In place of calculations or measurements, all entries below give a machine-learned model's estimate of what the named method would yield. Some random noise has been added.

For interstitial Zr next to a La dopant on a Sn site in α-SnO (P4/nmm), the ML-HSE pair binding energy for neutral defects (isolated defects minus complex) is 0.8 eV.
System: a Bi–Li defect pair (Bi_C–Li_Si) in 4H-silicon carbide; functional: ML-HSE; pairing energy (neutral pair from neutral constituents, positive means attraction): 5.5 eV.
In the case of a P–Pd defect pair (P_As–Pd_i) in zinc-blende aluminum arsenide, the E_b (neutral defects, positive = bound) from ML-HSE is 0.6 eV.
With exchange and correlation described by ML-HSE, the binding energy of the complex for neutral pair from neutral constituents (positive if bound) for the B_{Ge}–Sb_{O} pair in rutile GeO2 is 3.5 eV.
